To the reader: each result here is what a machine-learned model estimates the named functional would give, not a calculation or measurement. Some random noise has been added.

The ML-predicted HSE06 number for the pairwise binding energy of Si (Fd-3m) containing an interstitial C atom and one Zr atom in an interstitial position as nearest neighbours (remark: all defects neutral) is 1.70 eV.
Checked the ML-predicted HSE06 total binding energy (energy released on assembling the neutral cluster from isolated neutral defects) for a vacancy whose nearest neighbours include one Te and two Ga in germanium and got 3.4 eV.
The defect-pair binding energy (all species neutral, positive for attraction) obtained with ML-predicted HSE06 for a complex of one Nb atom in place of a host Ge atom and Ta on the Si sublattice at nearest-neighbour separation in SiGe is 2.28 eV.
The ML-predicted r2SCAN data give the segregation energy (energy change on moving the dopant from inside the semiconductor to its most stable interface site) for a single F interstitial at the plane of contact between Hf and SiGe(001) (remark: an idealized interface) as -1.3 eV.
The ML-predicted r2SCAN prediction for the interface segregation energy (lowest-energy interface site minus semiconductor bulk site) of the Si-on-Ge substitution at the buried interface of Pd2Si-covered Ge(111) (remark: an idealized interface) is -0.4 eV.
Density functional theory with ML-predicted r2SCAN puts the relaxed separation energy per unit area for the Ta(110)/Mn5Si3-type Ti5Si3(10-10) interface after the addition of 13.2 atoms of Cr per square nanometre (remark: not checked against measurements) at 4.34 J/m2.
For the Ta_i defect adjacent to the Al-on-Si substitution in Si, ML-predicted HSE06 gives the binding energy (neutral pair relative to its separate neutral parts, positive if bound) as 2.0 eV.
Turning to one O atom in an interstitial position in the interfacial region of Mo3Ge/Ge(111) (remark: an idealized interface), the ML-predicted r2SCAN interface segregation energy (referenced to the dopant inside the semiconductor, negative if the best interface site attracts it) amounts to -0.2 eV.
Going by ML-predicted HSE06, the neutral-state binding energy for Mn substituting for Ge and the Te-on-O substitution on neighbouring sites in quartz-type GeO2 should be about 1.43 eV.
[ML-predicted r2SCAN] The segregation energy for substitutional Sn at the SiGe(110) face beneath a layer of TiNi (remark: an idealized interface) is -0.3 eV.
Based on ML-predicted HSE06, the binding energy (energy released when two neutral defects form a neutral pair) for Si containing the Co-on-Si substitution and an interstitial Na atom as nearest neighbours is estimated at 1.6 eV.
We consider an interstitial Nb atom at the interface between amorphous HfSiO4 and Si(001) (remark: an idealized interface; a learned potential made the glass), for which the ML-predicted r2SCAN interface segregation energy (lowest-energy interface site minus semiconductor bulk site) is 0.85 eV.
For Br occupying one O site adjacent to the C_O substitutional defect in rutile TiO2, the pair stabilization energy (energy saved by combining two neutral defects into a neutral complex) at the ML-predicted HSE06 level of theory is 1.6 eV.
The ML-predicted HSE06 binding energy (cost of moving the two defects far apart, all species neutral) for WS2 (P63/mmc) with Mn at a site normally held by W sitting right next to the Nb interstitial is about 1.7 eV.
Q: What is the ML-predicted HSE06 defect-pair binding energy for Sb substituting for Si directly beside one vanadium atom in an interstitial position in SiGe (remark: all defects neutral)? A: 0.2 eV.
The ML-predicted r2SCAN+rVV10 prediction for the interfacial work of separation of the Zn(0001)/W2C(101) (ζ-Fe2N structure) stack with 4.7e14 atoms/cm² of B between the layers (remark: this method has passed no lab check, and failed one on pairs that react) is about 1.13 J/m².
ML-predicted HSE06 | Y at a site normally held by Ge immediately neighbouring O substituting for Si in SiGe, ordered as zinc blende (the real alloy is random) | neutral-pair binding energy (positive when the pair is more stable than its separate neutral parts) | 4.07 eV
Modelling W(110)/Ti-ended Mn5Si3-type Ti5Si3(0001) with 1/2 ML of C between film and substrate (remark: this method has passed no lab check, and failed one on pairs that react) with ML-predicted r2SCAN+rVV10, one finds that the work of separation after relaxation is 3.88 J/m2.
